Estimates for ideal, clean interfaces

With ML-r2SCAN+rVV10, we obtain for Fm-3m Au(110) on Fm-3m NbC(100) a work of separation of 1.8 J/m2.
With ML-r2SCAN+rVV10, we obtain for rhombohedral InSe(0001) with a tetragonal CuAu(001) overlayer (remark: this method failed a lab check: work of separation) a work of separation of 1 J/m2.
Calculations on R-3m Pt2Te3(0001) on P6/mmm ZrB2(11-20) with ML-r2SCAN+rVV10 yield a work of separation of 1.5 J/m2.
Calculations on hexagonal Sc5Ge3(0001) with a cubic AuZn(111) overlayer with ML-r2SCAN+rVV10 yield a work of separation of 3.2 J/m2.
Calculations on cubic SrS(100) with a pyrite CuS2(100) overlayer with ML-r2SCAN+rVV10 (remark: this method failed a lab check: work of separation) yield a work of separation of 0.6 J/m2.
Calculations on tetragonal TaRu(110) with a W5Si3-type V5Si3(101) overlayer with ML-r2SCAN+rVV10 yield a work of separation of 4.6 J/m2.
With ML-r2SCAN+rVV10, we obtain for cubic Mg2Sn(110) with a hexagonal Nb3S4(10-10) overlayer (remark: this method failed a lab check: work of separation) a work of separation of 1.3 J/m2.
Calculations on Fm-3m Yb(100) on P4/nmm PbBrF(001) with ML-r2SCAN+rVV10 (remark: this method failed a lab check: work of separation) yield a work of separation of 0.5 J/m2.
Calculations on orthorhombic Cu3Ge(001) with an orthorhombic PdSi(101) overlayer with ML-r2SCAN+rVV10 yield a work of separation of 2.6 J/m2.
Calculations on P63/mmc BN(0001) on P-3m1 Li2CeP2(0001) with ML-r2SCAN+rVV10 yield a work of separation of 0.4 J/m2.
Calculations on tetragonal Sr4As2O(101) with a CuAu-type NbIr(101) overlayer with ML-r2SCAN+rVV10 (remark: this method failed a lab check: work of separation) yield a work of separation of 1.7 J/m2.
Calculations on Pm-3m Mg3NF3(100) on Fd-3m CoAl2O4(100) with ML-r2SCAN+rVV10 yield a work of separation of 1.8 J/m2.
With ML-r2SCAN+rVV10, we obtain for cubic HgF2(100) with a tetragonal Y2BiO2(001) overlayer (remark: this method failed a lab check: work of separation) a work of separation of 3.9 J/m2.
With ML-r2SCAN+rVV10, we obtain for tetragonal ZnGeAs2(110) with a trigonal CaMg2Sb2(0001) overlayer a work of separation of 0.8 J/m2.
Calculations on MAX-phase Ti2GaN(0001) with a face-centered cubic Pd(100) overlayer with ML-r2SCAN+rVV10 yield a work of separation of 5.6 J/m2.
Calculations on Pt3Sn(111)/CoSi(001) with ML-r2SCAN+rVV10 (remark: this method has passed no lab check, and failed one on pairs that react) yield a work of separation of 3.3 J/m2.
With ML-r2SCAN+rVV10, we obtain for body-centered cubic Mo(100) with a cubic TiW(100) [bcc (100)] overlayer a work of separation of 7.1 J/m2.
With ML-r2SCAN+rVV10, we obtain for zircon-type HfSiO4(110) with a C11b TaNi2(001) overlayer (remark: this method failed a lab check: work of separation) a work of separation of 1.2 J/m2.
Calculations on cubic BaSnO3(100) with a rhombohedral Ni3S2(01-12) overlayer with ML-r2SCAN+rVV10 (remark: this method failed a lab check: work of separation) yield a work of separation of 2.1 J/m2.
Calculations on rhombohedral BaSnF6(10-10) with a B1 KF(100) overlayer with ML-r2SCAN+rVV10 yield a work of separation of 0.4 J/m2.
With ML-r2SCAN+rVV10, we obtain for cubic CdTe(110) with a B2 PrHg(111) overlayer (remark: this method failed a lab check: work of separation) a work of separation of 1.5 J/m2.
With ML-r2SCAN+rVV10, we obtain for Fm-3m Rh(100) on P6/mmm TaB2(10-12) a work of separation of 5.5 J/m2.
With ML-r2SCAN+rVV10, we obtain for wurtzite-kesterite Ag2ZnSiS4(010) with a fcc Cu(111) overlayer (remark: this method failed a lab check: work of separation) a work of separation of 1.2 J/m2.
Calculations on P63mc MoN(11-20) on Fm-3m Al(100) with ML-r2SCAN+rVV10 yield a work of separation of 3.3 J/m2.